Estimates, from a fitted model

For each compound: ML-estimated highest Γ-point phonon frequency [cm⁻¹]; ML-estimated energy of formation [eV/at.]; ML-estimated melting temperature T_m [K]
Cs₄O₅Y₂ = 533, -2.54, 1359
O₄SbY = 762, -2.70, 2086
LaPS₀.₄₈Se₂.₅₂ = 464, -1.27, 1279
monoclinic CoIn₂MnSe₆ (P2₁/c, no. 14) = 259, -0.59, 1052
KCdBr3 = 192, -1.48, 703
Dy₃Ga₀.₉In₀.₁S₆ = 374, -1.97, 1641
Ni₀.₀₉Zn₀.₉₁O = 588, -1.75, 1955
K₁.₉₉Na₀.₀₁O₂ = 772, -1.29, 923
C₂Zr₃ = 587, -0.96, 2873
Ho₁.₉₉Ni₀.₀₁O₃ = 603, -3.91, 2706
ScBiSe2O = 468, -1.62, 1380
Cd₆F₃₄Pb₃Sr₅ = 487, -2.87, 1048
AgAsO₆Si₂ = 1110, -2.18, 983
BrGeN = 896, -0.40, 871
BrErH₂O₂ = 2341, -2.22, 1004
O₁₃Se₅Tm₂ = 917, -1.72, 927
CuO₂Zr = 693, -2.55, 1933
As₈Eu₆Sb₂Se₂₁ = 264, -0.84, 941
HfK₄O₄ = 619, -2.38, 1291
Zr(TeO4)2 = 906, -1.79, 1508
Ca₃Co₂O₈Zr = 713, -2.69, 1925
Cd₃Ir = 178, -0.04, 1163
Nd2Ti2O5S2 = 655, -3.18, 1929
Ba₂CaP₂ = 243, -1.24, 1554